Estimated by a model fitted to DFT

At the ML-estimated r2SCAN level, vacancy-mediated vanadium diffusion on the C sublattice in cubic TiC (Fm-3m) (rock-salt) shows a migration barrier of 4.24 eV.
According to ML-estimated HSE06, the Ti_Hf-Cr_i complex in polar orthorhombic HfO2 (remark: shallow levels aren't counted) has a transition level below conduction band (+2/+1) of 3 eV.
At the ML-estimated HSE06 level, the 1NN complex of the Cu_i defect with one Bi atom in place of a host C atom in 3C-SiC (F-43m) shows a binding energy (positive if they attract) (Fermi level at mid-gap) of -0.17 eV.
At the ML-predicted HSE06 level, Be on Al's site next to Fe on Al's site in wurtzite AlN (remark: shallow levels aren't counted) shows a ε(+1/0) above the valence band maximum of 0.27 eV.
At the ML-predicted HSE06 level, Na(i) [+1] in ZrO2 (tetragonal) shows a diffusion barrier of 1.94 eV.
According to ML-estimated HSE06, the 1NN complex of a single Li interstitial with a single Sr atom replacing B in cubic BN has a neutral complex dissociation energy of 5.86 eV.
At the surrogate r2SCAN level, interstitial tantalum diffusion in In2O3 (Ia-3) (bixbyite, charge +2) shows a rate-limiting migration barrier of 1.72 eV.
According to ML-predicted HSE06, an extra, interstitial fluorine atom beside phosphorus at a scandium site in bixbyite Sc2O3 has a binding energy of the complex formed via P_Sc(0) + F_i(-1) → P_Sc–F_i(-1) of 0.62 eV.
At the estimated HSE06 level, a lithium interstitial beside magnesium on the carbon site in diamond (remark: shallow levels aren't counted) shows a ε(0/-1) − E_V of 2.11 eV.
At the surrogate HSE06 level, a complex of a Sn-for-Al substitution and the vanadium interstitial in corundum (Al2O3) shows a pair binding energy (energy released on pairing) for neutral pair from neutral constituents of 2.24 eV.
According to surrogate HSE06, an extra Cl atom between lattice sites as a nearest neighbour of a vacancy on the S sublattice in bulk 2H-WS2 has a binding energy of the neutral pair of 1.89 eV.
According to ML-predicted r2SCAN, interstitial vanadium diffusion in disilicon dinitride oxide (Cmc2_1, No. 36) (orthorhombic, charge state 0) has a migration barrier of 0.65 eV.